Machine-learning estimates, not calculations

Crystal; Symmetry; Case; Method; Remark; Result
zinc-blende SiGe; F-43m; F-on-Ge substitution next to an interstitial Li atom, ordered alloy; estimated HSE06; shallow levels aren't counted; charge-state transition level (−1/0) referenced to the VBM 1.02 eV
monoclinic ZrO2; P21/c; Na on Zr's site next to a vacancy of Zr; surrogate HSE06; shallow levels aren't counted; charge-state transition level (−7/−5) referenced to the VBM 2.79 eV
wurtzite AlN; P6₃mc; Hf-on-Al substitution next to an interstitial O atom; ML-estimated HSE06; -; binding energy Eb (positive means attraction) for Hf(Al)⁺¹ + Oᵢ⁻² -> (Hf(Al)–Oᵢ)⁻¹ 1.99 eV
polar orthorhombic HfO₂; Pca2₁; V(O)-mediated Te(O) diffusion, charge state +1; ML-predicted r2SCAN; -; migration barrier 2.87 eV
cubic Sc2O3; Ia-3; Mg on Sc's site next to a vacancy of Sc; ML-HSE06; -; binding energy Eb (positive means attraction) for Mg(Sc)⁻¹ + V(Sc)⁻¹ -> (Mg(Sc)–V(Sc))⁻² 0.31 eV
diamond cubic Si; -; Ag substitutional next to an interstitial Fe atom; ML-predicted HSE06; shallow levels aren't counted; charge-state transition level (−1/0) referenced to the VBM 0.71 eV
zircon (ZrSiO₄); -; P-on-Zr substitution next to a Sr-on-Zr substitution; ML-estimated HSE06; -; binding energy Eb (positive means attraction) for P(Zr)⁺¹ + Sr(Zr)⁺¹ -> (P(Zr)–Sr(Zr))⁺² 0.87 eV
hafnon (HfSiO₄); -; C-on-O substitution next to an interstitial H atom; ML-HSE06; -; binding energy Eb (positive means attraction) for C(O)⁺⁶ + Hᵢ⁺¹ -> (C(O)–Hᵢ)⁺⁷ -1.72 eV
wurtzite ZnO; P6₃mc; Ba-on-Zn substitution next to an interstitial Li atom; surrogate HSE06; -; binding energy Eb (positive means attraction) for Ba(Zn)⁰ + Liᵢ⁺¹ -> (Ba(Zn)–Liᵢ)⁺¹ 0.14 eV
4H-SiC; P6₃mc; V(Si)-mediated Ru(Si) diffusion, charge state -2; ML-r2SCAN; -; migration barrier 3.79 eV
rock-salt TaC; Fm-3m; V(Ta)-mediated Nb(Ta) diffusion; ML-r2SCAN; -; migration barrier 5.12 eV
anatase TiO₂; I4₁/amd; C-on-O substitution next to a Re-on-Ti substitution; surrogate HSE06; shallow levels aren't counted; charge-state transition level (0/+1) under the CBM 0.31 eV
β-Ga₂O₃; C2/m; Ti-on-Ga substitution next to an interstitial N atom; ML-estimated HSE06; -; binding energy Eb (positive means attraction) for Ti(Ga)⁺¹ + Nᵢ⁺² -> (Ti(Ga)–Nᵢ)⁺³ -1 eV
alpha-Al2O3; R-3c; Ga on Al's site next to interstitial Ni; ML-estimated HSE06; shallow levels aren't counted; charge-state transition level (0/+1) referenced to the VBM 4.23 eV
zinc-blende InP; F-43m; Zr interstitial migration, charge state 0; ML-predicted HSE06; -; migration barrier 1.33 eV
HfZrO₄; Pc; I-on-O substitution next to an O-on-Hf antisite defect, ordered alloy; ML-HSE06; -; binding energy Eb (positive means attraction) for I(O)⁺¹ + O(Hf)⁻² -> (I(O)–O(Hf))⁻¹ 2.86 eV
h-BN; P6₃/mmc; Cl-on-N substitution next to a P-on-B substitution; estimated HSE06; shallow levels aren't counted; charge-state transition level (−2/−1) referenced to the VBM 5.27 eV
cubic Y₂O₃; -; Ca-on-Y substitution next to a Zn-on-Y substitution; surrogate HSE06; -; binding energy Eb (positive means attraction) for Ca(Y)⁻¹ + Zn(Y)⁺¹ -> (Ca(Y)–Zn(Y))⁰ 0.74 eV
β-Si₃N₄; P6₃/m; Zr interstitial migration, charge state +1; estimated r2SCAN; -; migration barrier 1 eV
wurtzite GaN; P63mc; Lu on Ga's site next to interstitial H; ML-predicted HSE06; shallow levels aren't counted; charge-state transition level (−1/+1) under the CBM 0.4 eV
argutite (GeO₂); -; Zr-on-Ge substitution next to a Ge-site vacancy; ML-predicted HSE06; -; binding energy Eb (positive means attraction) for neutral pair from neutral constituents 0.68 eV
InGaZnO₄; P2/m; Ag-on-In substitution next to an interstitial H atom, ordered alloy; ML-estimated HSE06; shallow levels aren't counted; charge-state transition level (0/+1) referenced to the VBM 0.32 eV
cubic GaP; -; Ge-on-Ga substitution next to a Te-on-P substitution; ML-HSE06; -; binding energy Eb (positive means attraction) for neutral pair from neutral constituents -0.12 eV
zinc-blende ZnSe; F-43m; Sr-on-Zn substitution next to a Se-site vacancy; surrogate HSE06; -; binding energy Eb (positive means attraction) for neutral pair from neutral constituents 0.77 eV
cubic diamond (C); -; W substitutional next to a C interstitial; estimated HSE06; shallow levels aren't counted; charge-state transition level (+1/+2) referenced to the VBM 0.52 eV
fluorite-type CaF₂; Fm-3m; Ni interstitial migration, charge state +1; ML-predicted r2SCAN; -; migration barrier 1.64 eV
cubic BAs; F-43m; C-on-B substitution next to an Y-on-B substitution; ML-estimated HSE06; -; binding energy Eb (positive means attraction) for Fermi level in the middle of the gap 0.43 eV
2H-MoS₂; -; Re-on-Mo substitution next to an interstitial Li atom; ML-predicted HSE06; -; binding energy Eb (positive means attraction) for neutral pair from neutral constituents -0.05 eV
quartz (SiO₂); P3₂21; Ba-on-Si substitution next to a Zn-on-Si substitution; estimated HSE06; shallow levels aren't counted; charge-state transition level (0/+1) referenced to the VBM 1.07 eV
zinc-blende GaAs; -; Be-on-Ga substitution next to a Na-on-Ga substitution; estimated HSE06; shallow levels aren't counted; charge-state transition level (−3/−2) referenced to the VBM 0.75 eV
2H-WSe2; P63/mmc; Ga on W's site next to Ge on W's site; ML-predicted HSE06; -; binding energy Eb (positive means attraction) for Fermi level at the valence band maximum 0.18 eV
CdTe; F-43m; Hf migration by the vacancy mechanism, zinc-blende, on Cd's site, paired with a vacancy of Cd, charge 0; ML-estimated r2SCAN; -; migration barrier 1.31 eV